Approximate values from a learned model for possibly hypothetical materials (not simulated directly).

ML-r²SCAN with HSE06 band edges run on film of Mo₃Si on 6H-SiC(0001) (remark: this method failed a lab check) finished: electron barrier = 0.94 eV
ML-r²SCAN with HSE06 band edges run on TiRu on GaN(000-1) (remark: this method failed a lab check) finished: electron barrier = 1.06 eV
ML-r²SCAN with HSE06 band edges run on film of LaPb₃ on Si(110) (remark: this method failed a lab check) finished: electron barrier = 0.57 eV
ML-r²SCAN with HSE06 band edges run on film of HfMo₂ on H-terminated diamond(110) (remark: this method failed a lab check) finished: electron barrier = 4.61 eV
ML-r²SCAN with HSE06 band edges run on film of VB₂ on BAs(001) (remark: this method failed a lab check) finished: electron barrier = 1.23 eV
ML-r²SCAN with HSE06 band edges run on PdIn on diamond(111) (remark: this method failed a lab check) finished: electron barrier = 4.15 eV
ML-r²SCAN with HSE06 band edges run on film of La₂Ni₃ on InAlAs₂(001) (remark: this method failed a lab check) finished: electron barrier = 0.14 eV
ML-r²SCAN with HSE06 band edges run on HfRh3 on Si(111), with segregated Ag (remark: this method failed a lab check) finished: electron barrier = 0.62 eV
ML-r²SCAN with HSE06 band edges run on film of VRh₃ on BeTe(001) (remark: this method failed a lab check) finished: electron barrier = 2.21 eV
ML-r²SCAN with HSE06 band edges run on film of Hf on 6H-SiC(0001̄) (remark: this method failed a lab check) finished: electron barrier = 0.49 eV
ML-r²SCAN with HSE06 band edges run on film of Nb₃Os on CdTe(110) (remark: this method failed a lab check) finished: electron barrier = -0.05 eV
ML-r²SCAN with HSE06 band edges run on MgIn on AlGaN2(0001) (remark: this method failed a lab check) finished: electron barrier = 1.89 eV
ML-r²SCAN with HSE06 band edges run on Zr6FeAl2 on Si(001) (remark: this method failed a lab check) finished: electron barrier = 0.25 eV
ML-r²SCAN with HSE06 band edges run on film of PtTe₂ on ZnO(0001) (remark: this method failed a lab check) finished: electron barrier = -0.53 eV
ML-r²SCAN with HSE06 band edges run on film of V₂Ga₅ on c-BN(110) (remark: this method failed a lab check) finished: electron barrier = 2.88 eV
ML-r²SCAN with HSE06 band edges run on film of WIr on O-terminated diamond(110) (remark: this method failed a lab check) finished: electron barrier = 3.59 eV
ML-r²SCAN with HSE06 band edges run on TiRu on O-terminated diamond(110) (remark: this method failed a lab check) finished: electron barrier = 3.45 eV
ML-r²SCAN with HSE06 band edges run on NbRh3 on 3C-SiC(001) (remark: this method failed a lab check) finished: electron barrier = 0.75 eV
ML-r²SCAN with HSE06 band edges run on Hf2Ga3 on InP(001) (remark: this method failed a lab check) finished: electron barrier = 0.36 eV
ML-r²SCAN with HSE06 band edges run on film of Au₃In on Ge(110) (remark: this method failed a lab check) finished: electron barrier = 0.70 eV
ML-r²SCAN with HSE06 band edges run on film of Ni₃Si on AlGaN₂(0001̄) (remark: this method failed a lab check) finished: electron barrier = 1.75 eV
ML-r²SCAN with HSE06 band edges run on ScRh3 on GaSb(001) (remark: this method failed a lab check) finished: electron barrier = 0.34 eV
ML-r²SCAN with HSE06 band edges run on MgRh on ZnS(001) (remark: this method failed a lab check) finished: electron barrier = 1.18 eV
ML-r²SCAN with HSE06 band edges run on ZrRu2 on BeTe(110) (remark: this method failed a lab check) finished: electron barrier = 1.49 eV
ML-r²SCAN with HSE06 band edges run on film of ZrVSi on Ge(110) (remark: this method failed a lab check) finished: electron barrier = 0.50 eV
ML-r²SCAN with HSE06 band edges run on film of TiNi on β-Ga₂O₃(2̄01) (remark: this method failed a lab check) finished: electron barrier = -0.29 eV
ML-r²SCAN with HSE06 band edges run on film of TiPdGe on Ge(111) (remark: this method failed a lab check) finished: electron barrier = 0.56 eV
ML-r²SCAN with HSE06 band edges run on film of TiCu₂Al on 6H-SiC(0001) (remark: this method failed a lab check) finished: electron barrier = 0.99 eV
ML-r²SCAN with HSE06 band edges run on film of Ti₃Au on β-Ga₂O₃(100) (remark: this method failed a lab check) finished: electron barrier = 0.04 eV
ML-r²SCAN with HSE06 band edges run on film of YTe on GaN(101̄0) (remark: this method failed a lab check) finished: electron barrier = 0.70 eV
ML-r²SCAN with HSE06 band edges run on film of ZrNi₂Ga on H-terminated diamond(111) (remark: this method failed a lab check) finished: electron barrier = 4.58 eV
ML-r²SCAN with HSE06 band edges run on film of CaBi₂ on GaN(0001) (remark: this method failed a lab check) finished: electron barrier = 0.85 eV